Estimated by a model fitted to DFT

Crystal  Space group  System  Method  Result
alpha-quartz silicon(IV) oxide  -  sodium–oxygen complex (Na_Si–O_i)  ML-predicted HSE  binding energy Eb (Na_Si⁺¹ + O_i⁺¹ ⇌ (Na_Si-O_i)⁺², positive if bound) 2.79 eV
tetragonal SnO2 (tin(IV) oxide)  P4_2/mnm  nitrogen hopping between interstitial positions, rutile, q = -1  ML-predicted r²SCAN  migration barrier 1.59 eV